Estimates from a network trained on simulations (not calculations):

compound; symmetry; theory; result
Sr2MgZr3O9; P4/mmm; ML-r2SCAN+rVV10, averaged at 300 K; mean hole effective mass m_h* 2.03 m0
Li4Mn3Mo(PO4)4; Cc; ML-r2SCAN+U; valence-band hole effective mass 15.7 m0
Ca₃(O₃)(SeO₃)₃; P1, no. 1; ML-DFT (r2SCAN); valence-band hole effective mass 7.9 m0
KIn₂MoAsN₃; P-1, no. 2; ML-DFT (r2SCAN); valence-band hole effective mass 1.62 m0
Sr₂AlVO₆; P2₁/c, no. 14; ML-DFT (r2SCAN); valence-band hole effective mass 2.34 m0
Ca₄SiTe₂; Cc, no. 9; ML-DFT (r2SCAN); valence-band hole effective mass 0.99 m0
In₂As₄S₁₃; P-1, no. 2; ML-r2SCAN+rVV10; valence-band hole effective mass 2.50 m0
Hf₁₁VO₂₄; Pmm2, no. 25; ML-r2SCAN+U; valence-band hole effective mass 16.7 m0
Cd2SnBr6; C2/m; ML-r2SCAN+rVV10; valence-band hole effective mass 1.31 m0
AgZn₂BO₄; I-42m, no. 121; ML-HSE06 with spin-orbit coupling where it matters, averaged at 300 K, over all directions; avg. m_h* at the HSE06 level 1.76 m0
CaGa2O4; P42/nmc; ML-r2SCAN+U; valence-band hole effective mass 4.5 m0
GaMnSbO₅; P-1, no. 2; ML-r2SCAN+U; valence-band hole effective mass 10.1 m0
KBa₂₁Cl₆F₃₇; P-6, no. 174; ML-r2SCAN+rVV10; valence-band hole effective mass 12.0 m0
Sr2Pm2Ta4O15; C2/c; ML-DFT (r2SCAN); valence-band hole effective mass 3.6 m0
Ca3P2; I-42d; ML-r2SCAN+rVV10; valence-band hole effective mass 0.94 m0
Na₂SrSn₂GeTe₂Se₄; I222, no. 23; ML-r2SCAN+rVV10; valence-band hole effective mass 0.48 m0